Values estimated by a neural network for possibly hypothetical materials (not simulated directly).

[ML-r2SCAN] GaAl3Se6O24 (space group R-3): intensity of the strongest infrared line = 4019 km/mol
[ML-r2SCAN+U and HSE06] HfMnSr4O8 (space group P2): intensity of the strongest infrared line = 2136 km/mol